Surrogate-model predictions

With estimated HSE06, we obtain for the v_Hf–Te_O pair in monoclinic hafnium oxide in P21/c (remark: shallow levels aren't counted) a (0/2−) defect level above the top of the valence band of 2.63 eV.